tantalum vanadium phosphide (TaVP) (Pnma) / ML-r2SCAN / largest principal value of ωp: 4.7 eV
CaAg6Br8 (R-3) / ML-r2SCAN / conduction-band Fröhlich electron–phonon coupling constant: 1.9
Pnma PdGe(111) on a P213 RhSi(100) substrate / ML-r2SCAN+rVV10 / Φ(PdGe) − Φ(RhSi): 0.0 eV
MgCO3 (R-3c), Tm on Mg's site / ML-r2SCAN with HSE06 band edges (remark: further charges may be stable; 4f levels left out) / donor ionization energy (+/0): 1.4 eV
La4In2PSe (Imma) / ML-r2SCAN+rVV10 / unscreened Drude plasma frequency ħω_p: 2.4 eV
intermetallic NbPt9Rh (P63/mmc) / ML-r2SCAN / absorptive part of the interband relative permittivity at 3 eV: 17
Al2FeSn2Bi4PtAu2 (I4mm) / ML-r2SCAN / vt: 1.6 km/s
scandium zirconium arsenide (ScZr2As3) (P4/nmm) / ML-r2SCAN / width of the energy range where the principal components of Re ε differ in sign: 0.00 eV